Machine-learning estimates, not calculations

| Formula | Symmetry | System | Theory | Remark | Result |
|---|---|---|---|---|---|
| zinc-blende CdTe | - | defect pair of a silver dopant on a cadmium site and vanadium in an interstitial position | ML-predicted HSE | - | binding energy (positive if they attract) (Fermi level at mid-gap) 0.54 eV |
| 4H-SiC | P63mc | 1NN complex of one S atom in place of a host C atom with the Cl_C substitutional defect | estimated HSE06 | - | binding energy (positive if they attract) (between neutral defects) 0.72 eV |
| wurtzite AlN | - | Zn replacing an Al atom beside Fe on the Al site | ML-HSE06 | - | energy lowering upon pairing, Fe_Al(+1) + Zn_Al(0) → Fe_Al–Zn_Al(+1) 0.16 eV |
| α-quartz SiO2 | - | Mg_Si-Zn_Si pair | ML-estimated HSE06 | - | defect-pair binding energy for Mg_Si(-1) + Zn_Si(-1) → Mg_Si–Zn_Si(-2) 0.9 eV |
| Ag | - | Au_Ag with a neighbouring V_Ag, fcc | estimated r2SCAN | - | migration energy 0.71 eV |
| fluorite CaF2 | - | O_F-Sr_Ca complex | estimated HSE06 | shallow levels aren't counted | transition level above valence band (0/-1) 4.08 eV |
| bixbyite Y2O3 | - | Ca_Y-Ni_i complex | ML-predicted HSE06 | shallow levels aren't counted | 0/-1 level below the conduction band minimum 2.16 eV |
| bixbyite In2O3 | - | 1NN complex of interstitial C with the Lu_In substitutional defect | ML-predicted HSE06 | - | defect-pair binding energy for Lu_In(0) + C_i(+2) → Lu_In–C_i(+2) 0.2 eV |
| silicon | - | Cl_i-Cu_i pair | ML-estimated HSE06 | - | pair binding energy (Cl_i(+1) + Cu_i(+1) → Cl_i–Cu_i(+2)) -0.06 eV |
| β-Ga2O3 | - | Sc occupying one Ga site and substitutional P on the Ga site on neighbouring sites | estimated HSE06 | shallow levels aren't counted | transition level above valence band (+2/0) 3.65 eV |
| WS2 | - | Sb interstitial in the +1 charge state, bulk 2H | ML-r2SCAN | - | migration barrier 1.12 eV |
| h-BN | - | extra Li atom between lattice sites in the first coordination shell of O occupying one N site | ML-predicted HSE06 | - | neutral-state association energy 2.17 eV |
| hexagonal La2O3 | P-3m1 | S at a site normally held by O in the first coordination shell of the C-on-O substitution | ML-predicted HSE06 | shallow levels aren't counted | transition level above valence band (+6/+4) 2.6 eV |
| α-Al2O3 | - | As_Al-Ga_Al pair | ML-estimated HSE06 | - | binding energy (positive if they attract) (Fermi level at mid-gap) -0.01 eV |
| zincite (ZnO) | - | complex of Ge at a Zn site and a Mn_i interstitial | ML-HSE06 | - | binding energy for Ge_Zn(+2) + Mn_i(0) → Ge_Zn–Mn_i(+2) 0.25 eV |
| monoclinic HfO2 | P21/c | complex of a barium atom occupying a hafnium site and substitutional lanthanum on the hafnium sublattice | ML-estimated HSE06 | - | stabilization energy of the pair in Ba_Hf(-2) + La_Hf(-1) → Ba_Hf–La_Hf(-3) -0.08 eV |